Surrogate-model predictions for possibly hypothetical materials (not calculations)

ML-r2SCAN meta-GGA gives InAsO₃ (R3m, rhombohedral) a C11 of 157 GPa.